Properties predicted by machine learning for possibly hypothetical materials (not first-principles results):

the lutetium zinc oxide Lu2ZnO4 (I-43m) was studied in ML-r2SCANh, of the electrons alone, at long wavelengths, where its refractive index equals 1.92. Ag2HgThSi4O12 (P-1) was studied in ML-r2SCANh, of the electrons alone, at long wavelengths, where its refractive index equals 1.77.